Machine-learning estimates:

When Ti<sub>4</sub>CuNbC<sub>2</sub> in P-6m2 is calculated with ML-r2SCAN, the reflectivity at the bottom of the spectral dip is 42.6 %.

We ran ML-r2SCAN on Fe<sub>15</sub>Nb in Cmmm and found that its reflectivity at the bottom of the spectral dip is 50.9 %.

When TiCoZn2 in Pmmn is calculated with ML-r2SCAN, the reflectivity at the bottom of the spectral dip is 49.2 %.

We ran ML-r2SCAN on Ca<sub>2</sub>MgCu<sub>3</sub>As<sub>4</sub> in P-4m2 and found that its reflectivity at the bottom of the spectral dip is 30.8 %.

When Sr<sub>3</sub>Cu<sub>2</sub>RuO<sub>9</sub> in P-3m1 is calculated with ML-r2SCAN, the reflectivity at the bottom of the spectral dip is 32.9 %.

When SrZrZn in P4/nmm is calculated with ML-r2SCAN, the reflectivity at the bottom of the spectral dip is 43.6 %.

We ran ML-r2SCAN on Sr2Pt3Ge in P63/mmc and found that its reflectivity at the bottom of the spectral dip is 45.5 %.

We ran ML-r2SCAN on La<sub>3</sub>Tm<sub>2</sub>Hf<sub>2</sub>Sc<sub>4</sub>Ga<sub>3</sub>Pt<sub>9</sub> in I4/mmm and found that its reflectivity at the bottom of the spectral dip is 38.0 %.